Approximate values from a learned model for materials that may not exist

Calculations on two-layer MoCu$_2$Se$_4$ with ML-r2SCAN+rVV10 (remark: this method failed a lab check) yield a work of separation of 0.32 J/m².

Calculations on the FeCoTe4 bilayer with ML-r2SCAN+rVV10 (remark: this method failed a lab check) yield a work of separation of 0.57 J/m².

With ML-r2SCAN+rVV10, we obtain for bilayer AuSe (remark: this method failed a lab check) a work of separation of 0.40 J/m².

With ML-r2SCAN+rVV10, we obtain for two-layer VRhTe$_4$ (remark: this method failed a lab check) a work of separation of 0.42 J/m².

Calculations on two-layer Nb$_2$PdTe$_6$ with ML-r2SCAN+rVV10 (remark: this method failed a lab check) yield a work of separation of 0.36 J/m².

With ML-r2SCAN+rVV10, we obtain for two-layer NiI$_2$ (remark: this method failed a lab check) a work of separation of 0.23 J/m².

With ML-r2SCAN+rVV10, we obtain for two-layer Pt$_2$SbTe$_2$ (remark: this method failed a lab check) a work of separation of 0.56 J/m².

With ML-r2SCAN+rVV10, we obtain for bilayer HfGeSe (remark: this method failed a lab check) a work of separation of 0.44 J/m².

Calculations on bilayer In$_2$Te$_5$ (space group 15) with ML-r2SCAN+rVV10 (remark: this method failed a lab check) yield a work of separation of 0.28 J/m².

With ML-r2SCAN+rVV10, we obtain for two-layer HfTeSe (remark: this method failed a lab check) a work of separation of 0.29 J/m².

Calculations on two-layer InAgSe$_3$ with ML-r2SCAN+rVV10 (remark: this method failed a lab check) yield a work of separation of 0.36 J/m².

Calculations on two-layer FeAsS$_3$ with ML-r2SCAN+rVV10 (remark: this method failed a lab check) yield a work of separation of 0.29 J/m².

With ML-r2SCAN+rVV10, we obtain for two-layer Ta$_3$RhTe$_8$ (remark: this method failed a lab check) a work of separation of 0.36 J/m².

With ML-r2SCAN+rVV10, we obtain for two-layer MnBi$_2$Se$_4$ (remark: this method failed a lab check) a work of separation of 0.30 J/m².

With ML-r2SCAN+rVV10, we obtain for bilayer HgCdAsI (remark: this method failed a lab check) a work of separation of 0.32 J/m².

Calculations on two-layer Nb$_2$VS$_2$ with ML-r2SCAN+rVV10 (remark: this method failed a lab check) yield a work of separation of 0.46 J/m².